Neural-network predictions for materials that may not exist.

ML-GW (G0W0 from r²SCAN) gives Ga$_2$SiS (space group I-42d, no. 122) a predicted band gap of 2.25 eV.
ML-hybrid DFT (HSE06) predicts that Pt$_2$Ca$_6$Zn$_5$Co$_3$O$_{24}$ (space group P2, no. 3) has a predicted band gap of 0.03 eV.
ML-hybrid DFT (HSE06) gives CaGaSnH (space group P3m1, no. 156) a predicted band gap of 0.77 eV.
ML-hybrid DFT (HSE06) predicts that BaSrCu4V4O16 (space group I-42d) has a predicted band gap of 3.67 eV.
ML-hybrid DFT (HSE06) gives C10H13N3O7 (space group P21) a predicted band gap of 4.25 eV.
ML-hybrid DFT (HSE06) predicts that Mg$_3$Al$_6$SiP$_4$Se$_8$ (space group P2, no. 3) has a predicted band gap of 2.79 eV.
ML-hybrid DFT (HSE06) predicts that C8H8N2O (space group P-1) has a predicted band gap of 3.63 eV.
ML-hybrid DFT (HSE06) gives Y$_3$Bi$_{16}$Sb$_9$Te$_4$ (space group P321, no. 150) a predicted band gap of 0.10 eV.
ML-hybrid DFT (HSE06) predicts that Zn2CuBO4 (space group I-42m) has a predicted band gap of 1.66 eV.
ML-hybrid DFT (HSE06) gives CsInCO$_3$ (space group C2/m, no. 12) a predicted band gap of 3.87 eV.
ML-HSE06+D3 gives (PO)(BF$_4$) (space group Pnma, no. 62) a predicted band gap of 7.74 eV.
ML-hybrid DFT (HSE06) gives Hf$_2$O(AsO$_4$)$_2$ (space group Cmce, no. 64) a predicted band gap of 6.12 eV.
ML-hybrid DFT (HSE06) predicts that Ca2Y2O7 (space group Imma) has a predicted band gap of 4.53 eV.
ML-hybrid DFT (HSE06) predicts that NaTlB$_2$Br$_8$ (space group R-3, no. 148) has a predicted band gap of 5.42 eV.
ML-hybrid DFT (HSE06) predicts that NaGe$_3$AsP$_2$ (space group P2$_1$/c, no. 14) has a predicted band gap of 1.64 eV.
ML-hybrid DFT (HSE06) predicts that BaMoO4 (space group Pnma) has a predicted band gap of 5.89 eV.
ML-HSE06 with spin-orbit coupling gives Ta2MoSe6 (space group C2/m) a predicted band gap of 0.00 eV.
ML-GW (G0W0 from r²SCAN) predicts that K$_2$Sn$_3$ (space group Cmc2$_1$, no. 36) has a predicted band gap of 0.83 eV.
ML-hybrid DFT (HSE06) gives Pd$_5$Cu$_4$Ag (space group P4/mmm, no. 123) a predicted band gap of 0.00 eV.
ML-hybrid DFT (HSE06) gives barite-type KClO$_4$ a predicted band gap of 8.18 eV.
ML-hybrid DFT (HSE06) gives BiRa$_2$SbO$_8$ (space group Cmmm, no. 65) a predicted band gap of 1.76 eV.
ML-hybrid DFT (HSE06) gives C5H9Br5ScNO2 (space group P21) a predicted band gap of 4.64 eV.
ML-hybrid DFT (HSE06) predicts that orthorhombic NaSc(CN2)2 (space group Pbcn, no. 60) has a predicted band gap of 4.44 eV.
ML-hybrid DFT (HSE06) gives TlScS2 (space group R-3m) a predicted band gap of 1.47 eV.
ML-DD-RSH-CAM with spin-orbit coupling predicts that GaMg$_2$Se$_3$ (space group P3m1, no. 156) has a predicted band gap of 1.82 eV.
ML-hybrid DFT (HSE06) predicts that AgCuCdSiS$_4$ (space group Pc, no. 7) has a predicted band gap of 2.34 eV.
ML-DD-r²SCANH gives LiMgAlZnF$_8$ (space group R32, no. 155) a predicted band gap of 11.26 eV.
ML-GW (G0W0 from r²SCAN) predicts that NdGaP$_3$BrCl$_{18}$ (space group P-1, no. 2) (remark: 4f levels left out) has a predicted band gap of 5.95 eV.
ML-hybrid DFT (HSE06) predicts that CaPb(BO$_3$)$_2$ (space group R-3, no. 148) has a predicted band gap of 3.75 eV.
ML-hybrid DFT (HSE06) predicts that FePTe (space group P-1) has a predicted band gap of 1.17 eV.
ML-hybrid DFT (HSE06) gives Cu$_8$Cd$_4$MnSn$_3$Se$_{12}$S$_4$ (space group Cm, no. 8) a predicted band gap of 0.75 eV.
ML-hybrid DFT (HSE06) gives Eu$_2$OCl$_3$ (space group C2/m, no. 12) a predicted band gap of 0.05 eV.